# Neural-network predictions for materials that may not exist (not simulated directly)

According to ML-r2SCAN with HSE06 band edges, ErGa2 on c-BN (001) (remark: this method failed a lab check; 4f levels left out) has an n-type Schottky barrier height of 3.12 eV.